{"formula": "F-43m CdSe(110) on F-43m AlAs(100)", "xc": "ML-r²SCAN+rVV10 with HSE06 band edges", "valence-band offset (CdSe minus AlAs) [eV]": -0.39}
{"formula": "IrO2 (101) (I41/amd) covered by orthorhombic Ca2Ge (100)", "xc": "ML-r²SCAN+rVV10 with HSE06 band edges", "valence-band offset (Ca2Ge minus IrO2) [eV]": 1.28}
{"formula": "rhombohedral CdCN2 (01-12) covered by rhombohedral GeTe (11-20)", "xc": "ML-r²SCAN+rVV10 with HSE06 band edges", "valence-band offset (GeTe minus CdCN2) [eV]": 1.46}
{"formula": "orthorhombic Bi2SiO5 (110) covered by monoclinic Zn2V2O7 (110)", "xc": "ML-r²SCAN+rVV10 with HSE06 band edges", "valence-band offset (Zn2V2O7 minus Bi2SiO5) [eV]": -0.91}
{"formula": "cubic SiGe (110) covered by rhombohedral TlBiS2 (01-12)", "xc": "ML-r²SCAN+rVV10 with HSE06 band edges", "valence-band offset (TlBiS2 minus SiGe) [eV]": -0.43}
{"formula": "hexagonal AgCoO2 (10-10) covered by trigonal Te (10-10)", "xc": "ML-r²SCAN+rVV10 with HSE06 band edges", "valence-band offset (Te minus AgCoO2) [eV]": 1.48}
{"formula": "hexagonal ZnO (10-10) covered by cubic BP (110)", "xc": "ML-r²SCAN+rVV10 with HSE06 band edges", "valence-band offset (BP minus ZnO) [eV]": 1.99}
{"formula": "monoclinic Sb2AsS2 (20-1) covered by rhombohedral KPrO2 (10-14)", "xc": "ML-r²SCAN+rVV10 with HSE06 band edges", "remark": "4f levels left out", "valence-band offset (KPrO2 minus Sb2AsS2) [eV]": -1.90}
{"formula": "cubic NaCl (100) covered by NaCl-type KH (100)", "xc": "ML-r²SCAN+rVV10 with HSE06 band edges", "valence-band offset (KH minus NaCl) [eV]": 2.27}
{"formula": "I4/mmm Sr3Ti2O7(001) on I-4 BAsO4(100)", "xc": "ML-r²SCAN+rVV10 with HSE06 band edges", "valence-band offset (Sr3Ti2O7 minus BAsO4) [eV]": 5.20}
{"formula": "cubic InSb (100) covered by cubic BeS (111)B", "xc": "ML-r²SCAN+rVV10 with HSE06 band edges", "valence-band offset (BeS minus InSb) [eV]": -2.02}
{"formula": "Pnnm RuSb2(010) on P42/mnm NiF2(100), fit 3", "xc": "ML-r²SCAN+rVV10 with HSE06 band edges", "valence-band offset (RuSb2 minus NiF2) [eV]": 2.88}
{"formula": "orthorhombic Sr2Ta2O7 (010) covered by cubic CdS (100)", "xc": "ML-r²SCAN+rVV10 with HSE06 band edges", "valence-band offset (CdS minus Sr2Ta2O7) [eV]": 1.84}
{"formula": "trigonal La2O2S (0001) covered by α-CaF2 (110)", "xc": "ML-r²SCAN+rVV10 with HSE06 band edges", "valence-band offset (CaF2 minus La2O2S) [eV]": -3.91}
{"formula": "R-3m B(11-20) on P3121 Te(10-10)", "xc": "ML-r²SCAN+rVV10 with HSE06 band edges", "valence-band offset (B minus Te) [eV]": 0.05}
{"formula": "tetragonal LaVO4 (110) covered by rhombohedral RbIO3 (11-20)", "xc": "ML-r²SCAN+rVV10 with HSE06 band edges", "valence-band offset (RbIO3 minus LaVO4) [eV]": 0.82}
{"formula": "cubic Si (100) covered by monoclinic Al2O3 (100), lattice match 2", "xc": "ML-r²SCAN+rVV10 with HSE06 band edges", "valence-band offset (Al2O3 minus Si) [eV]": -3.84}
{"formula": "M-GdNbO4 (010) covered by tetragonal MgF2 (101)", "xc": "ML-r²SCAN+rVV10 with HSE06 band edges", "remark": "4f levels left out", "valence-band offset (MgF2 minus GdNbO4) [eV]": -2.05}
{"formula": "tetragonal SnO2 (100) covered by tetragonal Cu2CdSnS4 (001)", "xc": "ML-r²SCAN+rVV10 with HSE06 band edges", "valence-band offset (Cu2CdSnS4 minus SnO2) [eV]": 2.94}
{"formula": "Fm-3m RbCl(110) on Pnma CaZrO3(100)", "xc": "ML-r²SCAN+rVV10 with HSE06 band edges", "valence-band offset (RbCl minus CaZrO3) [eV]": -1.09}
{"formula": "Fm-3m Rb2S(111) on P3221 SiO2(10-10)", "xc": "ML-r²SCAN+rVV10 with HSE06 band edges", "valence-band offset (Rb2S minus SiO2) [eV]": 4.59}
{"formula": "Cmm2 V2MoO8(010) on Fm-3m MgO(100)", "xc": "ML-r²SCAN+rVV10 with HSE06 band edges", "valence-band offset (V2MoO8 minus MgO) [eV]": -0.26}
{"formula": "I-4 ZnGa2S4(100) on P-4m2 Ga2AsP(001) [zincblende (100)]", "xc": "ML-r²SCAN+rVV10 with HSE06 band edges", "valence-band offset (ZnGa2S4 minus Ga2AsP) [eV]": -1.98}
{"formula": "cubic BeSe (111)A covered by trigonal MgI2 (0001)", "xc": "ML-r²SCAN+rVV10 with HSE06 band edges", "valence-band offset (MgI2 minus BeSe) [eV]": -1.67}
{"formula": "cubic CdTe (110) covered by orthorhombic CaB2O4 (001)", "xc": "ML-r²SCAN+rVV10 with HSE06 band edges", "valence-band offset (CaB2O4 minus CdTe) [eV]": -2.43}
{"formula": "C2/c Li3TaO4(001) on P42/mnm TiO2(110)", "xc": "ML-r²SCAN+rVV10 with HSE06 band edges", "valence-band offset (Li3TaO4 minus TiO2) [eV]": -0.63}
{"formula": "rhombohedral MgB9N (0001) covered by cubic SrO (100)", "xc": "ML-r²SCAN+rVV10 with HSE06 band edges", "valence-band offset (SrO minus MgB9N) [eV]": -2.32}
{"formula": "Fm-3m KH(100) on Pnma YAlO3(001)", "xc": "ML-r²SCAN+rVV10 with HSE06 band edges", "valence-band offset (KH minus YAlO3) [eV]": 1.11}
{"formula": "monoclinic ZnSiO3 (110) covered by tetragonal Sr3SiO5 (100)", "xc": "ML-r²SCAN+rVV10 with HSE06 band edges", "valence-band offset (Sr3SiO5 minus ZnSiO3) [eV]": 2.40}
{"formula": "rhombohedral BaGeF6 (11-20) covered by cubic K2PtCl6 (111)", "xc": "ML-r²SCAN+rVV10 with HSE06 band edges", "valence-band offset (K2PtCl6 minus BaGeF6) [eV]": 2.93}
{"formula": "cubic HfO2 (111) covered by cubic AgBr (110)", "xc": "ML-r²SCAN+rVV10 with HSE06 band edges", "valence-band offset (AgBr minus HfO2) [eV]": 1.74}
{"formula": "tetragonal CuGaSe2 (103) covered by trigonal La2O3 (0001)", "xc": "ML-r²SCAN+rVV10 with HSE06 band edges", "valence-band offset (La2O3 minus CuGaSe2) [eV]": -2.01}